Estimated by a model fitted to DFT

ML-estimated HSE06 gives a Si atom occupying a C site paired with a Sn atom occupying a C site in 4H-SiC in P63mc a fixed-charge binding energy (q = +1) of 0.38 eV. ML-predicted HSE06 gives Ca in place of one Zr atom next to a S_O substitution in monoclinic ZrO2 a defect-pair binding energy for Ca_Zr(-2) + S_O(+2) → Ca_Zr–S_O(0) of 1.46 eV. surrogate HSE06 gives substitutional sulfur on the oxygen sublattice beside gallium in place of one hafnium atom in HfZrO4 in Pc (an ordered alloy) a fixed-charge binding energy for Ga_Hf(+1) + S_O(+6) → Ga_Hf–S_O(+7) of 3.01 eV. estimated HSE06 predicts that the Ga monovacancy and N at an interstitial site side by side in wurtzite GaN has a binding energy associated with v_Ga(0) + N_i(+1) → v_Ga–N_i(+1) of 3.89 eV. estimated HSE06 gives an extra, interstitial hydrogen atom paired with a lithium interstitial in β-Si3N4 a binding energy of the +2 complex of -0.59 eV. estimated HSE06 predicts that Sn on the B sublattice and the Al_B substitutional defect side by side in cubic BAs in F-43m has a complex binding energy with E_F at mid-gap of -0.13 eV. estimated HSE06 gives F on O's site next to Sn on Al's site in α-Al2O3 a binding energy (positive if they attract) (Fermi level at the valence band's top) of -0.59 eV. ML-HSE06 predicts that a F atom occupying an O site next to a Li_i interstitial in ZrSiO4 in I41/amd has a binding energy of the neutral pair of 2.08 eV.